These calculated values have been blurred a little, so none is exact.

With approximate r2SCAN meta-GGA, the E_seg per defect for a Σ5 twist (100) grain boundary in Cu, second form, with its tight atom taken out, in a 3-fold cell is about -0.32 eV.
Modelling the Ru(101̄3) GB with S_Ru at the compressed site with approximate r2SCAN meta-GGA, one finds that the E_seg per defect is -0.9 eV.
For a (112̄4) grain boundary in Ru with interstitial C at site 3, approximate r2SCAN (Ansatz, on a learned potential's structure, mesh ang: 32) gives the E_seg per defect as -0.58 eV.
The value we adopt for the approximate r2SCAN meta-GGA E_seg per defect of the Cu Σ3(111) grain boundary with S substituted at the loose site and a vacancy at the tight site (7× supercell) is 0.0 eV.
The approximate r2SCAN (VASP, on a learned potential's structure, cutoff ev: 450, mesh ang: 32, semicore: True) data give the E_seg per defect for a Σ5(310) grain boundary in Mo with O at interstitial site 1 (2-fold supercell) as about -2.25 eV.
Result for a Ru (101̄3) grain boundary with C at interstitial site 1 and substitutional O at the tight site, approximate r2SCAN meta-GGA level, E_seg per defect: about -0.9 eV.
The approximate LDA (VASP, on a learned potential's structure) functional places the E_seg per defect for a Σ7 (111) twist grain boundary in Cu with vacancies at both its most open site and its most crowded site at -0.21 eV.
For the E_seg per defect for a Σ9(221) grain boundary in Rh with H in hole 1 and S in hole 3 and H for its roomy atom and P for its tight atom, the approximate r2SCAN (VASP, on a learned potential's structure, cutoff ev: 450, mesh ang: 32, semicore: True) value is -0.59 eV.
Approximate r2SCAN meta-GGA puts the E_seg per defect for a Σ = 13 (320) CSL boundary in molybdenum (second configuration) containing one carbon impurity in each of interstices 1 and 2 at -1.96 eV.
Here the E_seg per defect for a Σ11(332) grain boundary in Cu, second form, with Si in hole 1 and Si in hole 2 and H in hole 3 is given by approximate r2SCAN (Ansatz, relaxing) as about 0.04 eV.
Here the E_seg per defect for a Σ11(332) grain boundary in Cu, second form, with Si in hole 1 and Si in hole 2 and H in hole 3 is given by approximate r2SCAN (Ansatz, relaxing) as 0.06 eV.
The approximate r2SCAN meta-GGA data give the E_seg per defect for the Cu Σ11(332) GB with S substituted at its most open site as -0.49 eV.
For the C-doped Mo Σ13(510) GB (C_Mo at the tight site), the approximate r2SCAN (VASP, on a learned potential's structure, cutoff ev: 450, mesh ang: 32, semicore: True) E_seg per defect is about -1.69 eV.
For a system consisting of a (10-15) grain boundary in Ru, second form, with O in hole 2, the approximate r2SCAN meta-GGA E_seg per defect is -1.84 eV.
Approximate r2SCAN (Ansatz, on a learned potential's structure, mesh ang: 32) | a Σ3(111) grain boundary in Cu with S for its roomy atom, in a 2-fold cell | E_seg per defect | 0.07 eV
